Machine-learning estimates, not calculations

| Compound | Functional | Remark | W$_{sep}$ [J/m^2] |
|---|---|---|---|
| P6/mmm TaB2(10-11) on Fm-3m TiC(100) | surrogate r2SCAN+rVV10 | - | 2.43 |
| MnPd(110) on Cu$_3$TaS$_4$(110) | surrogate r2SCAN+rVV10 | this method failed a lab check: work of separation | 1.29 |
| FePt(101) on SrMg$_2$N$_2$(0001) | surrogate r2SCAN+rVV10 | this method failed a lab check: work of separation | 1.53 |
| P4/nmm LaSF(101) on R3m ZrCl2(0001) | surrogate r2SCAN+rVV10 | - | 0.2 |